{"compound": "Mo6SrRb4O20", "space_group": "Cm, #8", "method": "ML-r²SCAN shifted to the HSE06 gap", "direct optical absorption onset E_onset at 10 μm⁻¹ [eV]": 2.78}
{"compound": "Ca2Y4Ti7VO21", "space_group": "P-1", "method": "ML-r²SCAN+U shifted to the HSE06 gap", "direct optical absorption onset E_onset at 10 μm⁻¹ [eV]": 1.96}
{"compound": "Cs5AsSe4Cl2", "space_group": "Amm2, #38", "method": "ML-r²SCAN+rVV10 shifted to the HSE06 gap", "direct optical absorption onset E_onset at 10 μm⁻¹ [eV]": 3.44}
{"compound": "Sr4Li6Cu7OsO18", "space_group": "P-4", "method": "ML-r²SCAN shifted to the HSE06 gap", "direct optical absorption onset E_onset at 10 μm⁻¹ [eV]": 2.02}
{"compound": "Be2Mg2ON2", "space_group": "Cm, #8", "method": "ML-r²SCAN+rVV10 shifted to the HSE06 gap", "direct optical absorption onset E_onset at 10 μm⁻¹ [eV]": 5.80}
{"compound": "Ra4Te6Pb2Se3", "space_group": "Pnma, #62", "method": "ML-r²SCAN shifted to the HSE06 gap", "direct optical absorption onset E_onset at 10 μm⁻¹ [eV]": 1.89}
{"compound": "Y2Ba3O5Te", "space_group": "P4/mmm, #123", "method": "ML-r²SCAN shifted to the HSE06 gap", "direct optical absorption onset E_onset at 10 μm⁻¹ [eV]": 4.28}
{"compound": "Bi6Cr3Se12I2Cl", "space_group": "C2/m, #12", "method": "ML-r²SCAN+rVV10 shifted to the HSE06 gap", "direct optical absorption onset E_onset at 10 μm⁻¹ [eV]": 1.96}
{"compound": "Zn2MgBaF8", "space_group": "Cmmm, #65", "method": "ML-r²SCAN shifted to the HSE06 gap", "direct optical absorption onset E_onset at 10 μm⁻¹ [eV]": 8.73}
{"compound": "BiMn3V4O12", "space_group": "R-3", "method": "ML-r²SCAN+U shifted to the HSE06 gap", "direct optical absorption onset E_onset at 10 μm⁻¹ [eV]": 1.50}
{"compound": "MoBaO4", "space_group": "I41/a, #88", "method": "ML-r²SCAN shifted to the HSE06 gap", "direct optical absorption onset E_onset at 10 μm⁻¹ [eV]": 5.86}
{"compound": "VLiF6", "space_group": "P-31c, #163", "method": "ML-r²SCAN+U shifted to the HSE06 gap", "direct optical absorption onset E_onset at 10 μm⁻¹ [eV]": 5.17}
{"compound": "Ca2CsP2O", "space_group": "C2/m", "method": "ML-r²SCAN shifted to the HSE06 gap", "direct optical absorption onset E_onset at 10 μm⁻¹ [eV]": 2.44}
{"compound": "Zn8Te7Se", "space_group": "P-42m", "method": "ML-r²SCAN+rVV10 shifted to the HSE06 gap", "direct optical absorption onset E_onset at 10 μm⁻¹ [eV]": 3.24}
{"compound": "IrRb2CsH6", "space_group": "Fm-3m, #225", "method": "ML-r²SCAN shifted to the HSE06 gap + SOC", "direct optical absorption onset E_onset at 10 μm⁻¹ [eV]": 5.47}
{"compound": "Cs2CaS2O8", "space_group": "R-3m, #166", "method": "ML-r²SCAN shifted to the HSE06 gap", "direct optical absorption onset E_onset at 10 μm⁻¹ [eV]": 8.62}